Note: every value here is a machine-learned estimate of the named method's result; none was calculated or measured. Some random noise has been added.

Here the trapping energy (energy released when the neutral cluster binds one more neutral interstitial) for the In2V cluster in diamond-cubic Ge (Fd-3m) with Cr at an interstitial site attached is given by ML-estimated DFT-HSE06 as 1.8 eV.
Density functional theory with ML-estimated DFT-HSE06 puts the binding energy (neutral defects, > 0 is attractive) for the lithium-lithium pair (Li<sub>In</sub>–Li<sub>i</sub>) in GaInO<sub>4</sub>Zn (P2/m, alloy with ordered site occupancy) at 3.9 eV.
Evaluating the bulk-to-interface transfer energy (dopant energy at the best interface site minus that in the semiconductor) for a substitutional N atom at the interface of Ge(110) with an overlayer of NbGe2 (remark: an idealized interface) with ML-estimated DFT-r2SCAN gives -2.2 eV.
In this work, the pairing energy (neutral pair from neutral constituents, energy cost of separating the pair) for a N interstitial paired with a substitutional S dopant in diamond-cubic Ge at the ML-estimated DFT-HSE06 level is about 2.2 eV.
At the ML-estimated DFT-r2SCAN level, the segregation energy (energy change on moving the dopant from inside the semiconductor to its most stable interface site) for the Al_Si substitutional defect sitting between the Nb3Rh (relaxed from COD 1538197) film and the SiGe(110) surface (remark: an idealized interface) is -1.3 eV.
ML-estimated DFT-r2SCAN predicts the dopant segregation energy for the F interstitial at the interface between PdIn and Ge(100) (remark: an idealized interface) to be -0.81 eV.
The table lists the ML-estimated DFT-r2SCAN minimum segregation energy (interface minus semiconductor interior, at the most favourable site) for the Al_Ge substitutional defect at the VSn2 (relaxed from COD 1528218)/Ge(111) interface (remark: an idealized interface) as -0.5 eV.
In the ML-estimated DFT-r2SCAN description of an interface between MgGa2 and Si(111) containing a single W interstitial (remark: an idealized interface), the segregation energy (energy change on moving the dopant from inside the semiconductor to its most stable interface site) is -1.5 eV.
If ML-estimated DFT-HSE06 is used for As on N's site next to interstitial Al in wurtzite AlN (P63mc), the resulting binding energy of the complex for neutral pair from neutral constituents (positive means attraction) is 0.64 eV.
ML-estimated DFT-r2SCAN work of separation (relaxed separated slabs minus the joined interface, per unit area, with the impurity on its preferred side) for the Ag(111)/sinoite-structured Si2N2O(010) boundary decorated with 0.83 ML of H (remark: not checked against measurements): 0.1 J m⁻².
In the ML-estimated DFT-HSE06 description of interstitial Na held at a monovacancy with three C substituted in its first shell in diamond-cubic Ge (Fd-3m), the attachment energy (one extra neutral interstitial joining a neutral cluster, positive if bound) is 3.6 eV.
Q: What is the ML-estimated DFT-HSE06 pair binding energy (neutral defects, isolated defects minus complex) for the titanium-bismuth pair (Ti<sub>i</sub>–Bi<sub>Ge</sub>) in diamond-cubic germanium (No. 227)? A: 0.39 eV.
